Estimates from a network trained on simulations for materials that may not exist (not simulated directly):

When amorphous 72.6Ga2O3·23SiO2·4.4Sc2O3 is calculated with ML-r²SCAN+rVV10 (remark: a learned potential made the glass), the density is 4.71 g cm⁻³.

We ran ML-r²SCAN+rVV10 on rhombohedral HgBiP (R3m) and found that its plasma energy ħω_p is 2.65 eV.

When the point defect H_i in orthorhombic SnS (Cmcm) is calculated with an ML model of the study of a defect (r²SCAN+rVV10, against HSE06's band edges) (remark: further charges may be stable), the mid-gap defect formation energy in the most favourable chemical-potential limit is 1.51 eV.

We ran ML-r²SCAN+rVV10 on an orthorhombic ThS2(001)/α-SnWO4(010) stack, coincidence cell 3 (remark: this method failed a lab check) and found that its work of separation is 0.70 J/m².

When monoclinic Sr2Li2Ga4RuPt (C2/m) is calculated with ML-r2SCAN, the shear modulus of elasticity is 29.0 GPa.

We ran ML-HSE06 + SOC on the AlGaAs (31.25% Al)/InGaP (87.5% In) heterojunction on a (001) AlAs0.875Sb0.125 substrate (remark: this method failed a lab check) and found that its valence band step from the second layer to the first layer is 0.26 eV.

When amorphous Al52Zr32Hf12Si4 oxide is calculated with ML-r²SCAN+rVV10 (remark: a learned potential made the glass), the formation energy per atom is -3.43 eV per atom.

We ran ML-HSE06 on orthorhombic Si2FeO6 (Pnnm) and found that its electronic dielectric constant is 3.71.

When potassium vacancy hopping in monoclinic K2Ho2B2SeO10 (P21/c) (ion charge: 1, path: the easiest) is calculated with ML-HSE06 on a learned potential's paths, the barrier height for migration is 0.67 eV.

We ran ML-r2SCAN on Ir in the Al matrix (T = 650 K) and found that its free energy change per solute atom on segregation from the bulk to grain boundaries is -0.63 eV.

We ran ML-r2SCAN on amorphous 37.4TeO2-17Ta2O5-30.4TiO2-15.2ZrO2 (mol%) (remark: a learned potential made the glass) and found that its static relative permittivity is 21.4.

When a SiC(110) [F-43m]/orthorhombic Y3TaO7(100) stack, coincidence cell 2 is calculated with ML-r²SCAN+rVV10 (remark: this method failed a lab check), the work of separation is 1.57 J/m².

We ran ML-r²SCAN+rVV10 on Be4Te3S (P-4m2) and found that its isotopically pure average lattice thermal conductivity at room temperature (r2SCAN, BTE) is 49 W/(m·K).

When rhombohedral Na2PbMnCl6 (R3) is calculated with ML-r²SCAN+U+rVV10, the effective mass (holes) is 4.0 m0.

We ran ML-r²SCAN+rVV10 on amorphous Mo44B39N17 oxide (remark: a learned potential made the glass) and found that its formation energy per atom is -2.21 eV per atom.

When cubic CdF2(110) contacted by cubic LaPd3(111) is calculated with ML-r²SCAN+rVV10 with HSE06 band edges (remark: this method failed a lab check), the n-SBH is 0.15 eV.